Formula & Symmetry & System & Theory & Remark & Result \\
\hline
magnesium nickel hydride (MgNiH3) & Pm-3m & - & ML-r2SCAN meta-GGA & - & volume 7.64 Å³/atom \\
HfAg2Te2S & Cmc2_1 & - & ML-r2SCAN+rVV10 & - & predicted gap slope with log volume 1.54 eV \\
PuZn2Ge2 & I4/mmm & - & ML-r2SCAN meta-GGA & - & lead of parallel spins over the best other order -14 meV per magnetic atom \\
Mg-V-Pd compound MgV2Pd2 & Im-3m & - & ML-r2SCAN meta-GGA & - & mean interband ε2 from 800 to 2500 nm 40.5 \\
As2Se3 & P-1 & Te on As's site & ML-HSE06 hybrid DFT & further charges may be stable & transition level below conduction band (+1/0) 1.05 eV \\
YMgCoAu & F-43m & - & ML-r2SCAN meta-GGA & - & states at Fermi level with spin-orbit coupling 0.416 per eV per atom \\
In0.5625Al0.4375As0.4375P0.5625/GaSb on InP(001) & - & - & ML-HSE06+SOC & - & predicted second layer's gap 0.67 eV \\
Ca-In-Bi compound CaIn3Bi & I4mm & - & ML-r2SCAN+rVV10 & - & wavelength (dip in reflectance) 561 nm \\
C18H20K2NiO4 & P-1 & - & ML-r2SCAN+rVV10 & - & longitudinal sound speed 3.59 km/s \\
CaMgO2 & P4/mmm & - & ML-r2SCAN meta-GGA & - & hole mass (along c) 1.40 m_e \\
Pu-Co-Al compound PuCoAl & Pmm2 & - & ML-r2SCAN meta-GGA & - & absorption of a small sphere in water (700 to 1350 nm) 4.21 μm²/μm³ \\
Sn4As3Se & Cmmm & - & ML-r2SCAN+rVV10 & - & reflectance (450 nm) 71.9 % \\